# A fitted model's guesses for known or invented materials (not first-principles results)

ML-r2SCAN meta-GGA gives Ta2Zn12Ga6Ag9Sn4 in P3m1 a plasma frequency along the direction where it is highest of 5.16 eV.
ML-r2SCAN meta-GGA predicts that orthorhombic Ag4Au8Ga2Sr5Te in #25 has a plasma frequency along the direction where it is highest of 4.49 eV.
ML-r2SCAN meta-GGA gives hexagonal Ir2V5 in #194 a plasma frequency along the direction where it is highest of 2.78 eV.
ML-r2SCAN meta-GGA gives hexagonal CaZn5 in #191 a plasma frequency along the direction where it is highest of 6.79 eV.
ML-r2SCAN meta-GGA predicts that monoclinic Sn2TiZn2 in #15 has a plasma frequency along the direction where it is highest of 3.70 eV.
ML-r2SCAN meta-GGA predicts that orthorhombic AlAu12CeCu2Zr in #62 has a plasma frequency along the direction where it is highest of 4.26 eV.
ML-r2SCAN meta-GGA gives hexagonal Co2Ga3Hf3Rh in #189 a plasma frequency along the direction where it is highest of 3.56 eV.
ML-r2SCAN+U predicts that monoclinic CdCuFeLaO6 in #7 has a plasma frequency along the direction where it is highest of 1.51 eV.
ML-r2SCAN meta-GGA predicts that tetragonal CaLaSn6 in #123 has a plasma frequency along the direction where it is highest of 6.14 eV.
ML-r2SCAN meta-GGA predicts that monoclinic Ba4BiRh in #15 has a plasma frequency along the direction where it is highest of 1.78 eV.
ML-r2SCAN meta-GGA predicts that monoclinic C4PTi2VZr2 in #12 has a plasma frequency along the direction where it is highest of 2.97 eV.
ML-r2SCAN meta-GGA gives Sn5PtZn4 in P4/mmm a plasma frequency along the direction where it is highest of 7.33 eV.
ML-r2SCAN+rVV10 gives orthorhombic Nb3Te in #62 a plasma frequency along the direction where it is highest of 3.08 eV.
ML-r2SCAN meta-GGA gives Hf5AlV4Ru4Rh5 in P31m a plasma frequency along the direction where it is highest of 2.44 eV.
ML-r2SCAN meta-GGA gives monoclinic Ag5As in #12 a plasma frequency along the direction where it is highest of 5.95 eV.
ML-r2SCAN meta-GGA gives orthorhombic AuHfScZn in #51 a plasma frequency along the direction where it is highest of 4.20 eV.
ML-r2SCAN meta-GGA gives orthorhombic Ca2Cr7 in #63 a plasma frequency along the direction where it is highest of 2.36 eV.
ML-r2SCAN meta-GGA gives tetragonal AgCrIn4Rh6Y4 in #99 a plasma frequency along the direction where it is highest of 2.98 eV.
ML-r2SCAN meta-GGA gives NbVRh in Imma a plasma frequency along the direction where it is highest of 3.65 eV.
ML-r2SCAN meta-GGA predicts that rhombohedral Au2Li in #166 has a plasma frequency along the direction where it is highest of 6.96 eV.
ML-r2SCAN meta-GGA gives monoclinic Au4Ga3La3Mg6Rh2 in #6 a plasma frequency along the direction where it is highest of 4.21 eV.
ML-r2SCAN meta-GGA predicts that orthorhombic BaCa4Mg in #51 has a plasma frequency along the direction where it is highest of 2.05 eV.
ML-r2SCAN meta-GGA predicts that orthorhombic PPd3Pt in #71 has a plasma frequency along the direction where it is highest of 4.71 eV.
ML-r2SCAN meta-GGA predicts that hexagonal Cu6MgRu6Sb5Zr5 in #187 has a plasma frequency along the direction where it is highest of 2.86 eV.
ML-r2SCAN+rVV10 predicts that orthorhombic CrSe3TlZr in #63 has a plasma frequency along the direction where it is highest of 2.11 eV.
ML-r2SCAN meta-GGA predicts that orthorhombic Pd2Si3Y2 in #63 has a plasma frequency along the direction where it is highest of 3.13 eV.
ML-r2SCAN meta-GGA predicts that orthorhombic Ga7Ni5Pr in #44 has a plasma frequency along the direction where it is highest of 3.59 eV.
ML-r2SCAN meta-GGA predicts that orthorhombic AlAu3Mg2 in #65 has a plasma frequency along the direction where it is highest of 7.95 eV.
ML-r2SCAN meta-GGA gives monoclinic Ga6Rh in #15 a plasma frequency along the direction where it is highest of 5.56 eV.
ML-r2SCAN meta-GGA gives trigonal Al2BaGa2Mg in #164 a plasma frequency along the direction where it is highest of 6.25 eV.
ML-r2SCAN+rVV10 predicts that tetragonal AsBiMgPt in #139 has a plasma frequency along the direction where it is highest of 6.51 eV.
ML-r2SCAN meta-GGA gives orthorhombic Ag2Mg2Zr3 in #65 a plasma frequency along the direction where it is highest of 4.27 eV.